Estimates, from a fitted model

For each compound: ML-estimated mean atomic volume [Å³]; ML-estimated formation enthalpy [eV/atom]; ML-estimated Debye temperature [K]; ML-estimated bulk modulus K [GPa]
HoGe2Rh10 is 14.91 -0.41 332 220
LiLa2Br5 is 29.7 -2.1 172 26
Er3Si2 is 23.0 -0.8 307 80
Ag3Al4Gd3O12 is 12.16 -2.9 411 150
Mn0.96Co0.04B is 8.58 -0.42 777 220
GdMn2Ga4H19 is 10.77 -0.08 317 25
BaAs3H10C3NO9 [P-1] is 11.52 -1.0 262 20
Cs3B6H12O4Br is 13.83 -1.0 244 17
LiHo9Ga4Te2S24 is 21.5 -1.6 274 66
Mn4H4C2N is 9.14 -0.20 504 77
RbScSBr2O4 is 21.7 -2.2 224 22
Zn2Fe5As4H2O18 is 11.76 -1.6 410 90
La6.97Pr0.03Rh3 is 29.4 -0.56 158 43
Ca3P2 is 27.0 -1.3 364 48
Pr1.47Bi0.53Ru2O6.94 is 12.55 -2.1 420 170
Rb2HgCl4 is 32.6 -1.6 114 14
H2RbBiBr5.68I0.32 [Fm-3m] is 29.7 -0.9 120 12
Zr3Cd3LiF20 is 15.10 -3.4 293 36
NdNi2Au2 [I4/mmm] is 17.29 -0.41 218 120
Er2SiRh2 is 18.63 -1.0 258 130
NiBeF4 is 10.73 -2.8 502 67
Yb2ZnSi2 is 19.85 -0.65 282 80
La2Ge2B4O13 is 10.95 -2.8 534 140
Na2Sr3N4O14 is 13.52 -1.5 326 37
NaPWO5.94S0.06 is 12.93 -2.3 383 63
K14FeN4Cl4O2 is 26.2 -1.1 230 23
NaPrSe2S6 is 24.3 -0.9 222 27
Ru3H6P6ON7Cl9 is 18.03 -0.58 202 13
KSr4As3S12 is 25.6 -1.2 241 29
K3LuGe3O9 is 15.78 -2.4 359 63
KBiS2O8 is 13.82 -1.7 309 39
TmGaHf2 is 22.0 -0.44 238 90